{"formula": "monoclinic LiCa2ReN4", "sg": "P2_1/m", "case": "vacant Ca site (VCa), in the growth environment that most promotes this defect", "xc": "ML-r²SCAN with HSE06 band edges", "remark": "further charges may be stable", "defect formation energy of the +2 charge state for E_F at the valence band edge [eV]": 3.5}
{"formula": "Ca2Ta2O7", "sg": "C2/m", "case": "Sr on Ca's site, in the growth that favours it most", "xc": "ML-r²SCAN with HSE06 band edges", "remark": "further charges may be stable", "defect formation energy of the +1 charge state for E_F at the valence band edge [eV]": -0.7}
{"formula": "triclinic KSrSF", "sg": "P1", "xc": "ML-r2SCAN meta-GGA", "estimated E_g^dir [eV]": 3.4}
{"formula": "monoclinic Li6Tc3H8I4Br4Cl2", "sg": "C2/m", "xc": "ML-r²SCAN+rVV10", "E_coh [eV atom⁻¹]": 3.1}
{"formula": "orthorhombic SrSc5Au6", "sg": "Cmmm", "xc": "ML-r2SCAN meta-GGA", "width of the energy range where the principal components of Re ε differ in sign [eV]": 0.00}
{"formula": "orthorhombic Sc6Pd5Ga", "sg": "Immm", "xc": "ML-r2SCAN meta-GGA", "root-mean-square Fermi velocity [×10⁵ m/s]": 5.1}
{"formula": "tetragonal Cs3SF", "sg": "P4/mbm", "xc": "ML-r²SCAN+rVV10", "hole effective mass along c [m_e]": 3}
{"formula": "BaRuIn", "sg": "C2/m", "xc": "ML-r2SCAN meta-GGA", "spectral reflectance R(λ) at 550 nm [%]": 46}
{"formula": "monoclinic Ce2Cr2N3", "sg": "P2_1/m", "xc": "ML-r2SCAN meta-GGA", "width of the energy range where the principal components of Re ε differ in sign [eV]": 0.00}
{"formula": "triclinic Ba3Al5Ge3Sb7P4", "sg": "P-1", "xc": "ML-r²SCAN + spin-orbit coupling", "conduction-band spin splitting [meV]": 0}
{"formula": "tetragonal Y2CuAuC", "sg": "P4/mmm", "xc": "ML-r2SCAN meta-GGA", "K/G": 2.0}
{"formula": "tetragonal Ti2PtIr", "sg": "P4/mmm", "xc": "ML-r2SCAN meta-GGA", "absorptive part of the interband relative permittivity at 0.5 eV": 36}